Estimates from a network trained on simulations for possibly hypothetical materials (not simulated directly)

Er2Ga3Si2 (C2/m) by ML-r²SCAN -> worst-axis resistivity scaling figure of merit ρ0 × λ 21.5 ×10⁻¹⁶ Ω m²
PtRhIrW (Pmmm) by ML-r²SCAN -> imaginary part of the dielectric constant due to interband transitions at 1 eV 51.3
Rh3Ca2SrSe2S4F3 (P4/nmm) by ML-r²SCAN -> E_coh per atom 4.84 eV per atom
Zn2La5Ge (Pbam) by ML-r²SCAN -> absorption cross section per unit volume of a small sphere in water from 700 to 1350 nm 4.67 μm²/μm³
CaMgTiAu (F-43m) by ML-r²SCAN -> g(EF) 0.510 per eV per atom
CoH14C14O7F4 (P-1) by ML-r²SCAN+rVV10 -> m*_DOS,h 11.1 m₀
In2BAs3 (I-4m2) by ML-r²SCAN+rVV10 -> c-axis hole effective mass 0.72 m₀
MnZr2Ge3 (R-3m) by ML-r²SCAN -> magnetic moment 0.001 μB/atom